crystal & symmetry & system & method & remark & result \\
\hline
RuIrO3 & P-1 & - & ML-DFT-r2SCAN & - & E$_f$ -0.8 eV/atom \\
Pd$_9$La$_8$Se$_{12}$ & I$\bar{4}$2d & La_Pd + Pd_La antisite pair, charge: 0 & ML-r2SCAN+rVV10 & - & swap energy ΔE$_{swap}$ for two nearby atoms 3.6 eV \\
Fe & P4$_1$32 & single tin impurity atom & ML-DFT-r2SCAN & - & solution enthalpy referenced to the pure solute element 0.6 eV \\
Cd$_3$AsTe$_2$ & Cmc2$_1$ & - & ML-r2SCAN+rVV10 & - & K$_0$ 44 GPa \\
Al$_2$BaSb$_2$ & R$\bar{3}$m & (01$\bar{1}$2) surface plane & an ML model of the study of adsorption in HSE06 (starting from r2SCAN's structures) & - & adsorption energy E$_{ads}$ of S at the HSE06 level -1.4 eV \\
InAs0.8125Sb0.1875/Al0.5625Ga0.4375Sb on InAs(001) & - & - & ML-HSE06 + SOC & this method failed a lab check & band offset CBM(Al$_{0.5625}$Ga$_{0.4375}$Sb) − CBM(InAs$_{0.8125}$Sb$_{0.1875}$) 1.3 eV \\
Ba3MgNb2O9 & P-3m1 & interstitial H & ML-DFT-HSE06 & further charges may be stable & (+/0) charge transition level above the VBM 3.9 eV \\
YTaO$_4$(001) [P2/c] on a Si(110) [Fd$\bar{3}$m] substrate, fit 2 & - & - & ML-r2SCAN+rVV10 with HSE06 band edges & - & band offset VBM(YTaO$_4$) − VBM(Si) -4.2 eV \\